Surrogate-model predictions for known or invented materials.

monoclinic Ca2TeO5(20-1) surface [C2, no. 5], from the bulk band edges; ML-DFT-r2SCAN; IP 5.40 eV
NbBO4 [I41/amd], (112) surface, from the bulk band edges; ML-DFT-r2SCAN; IP 8.07 eV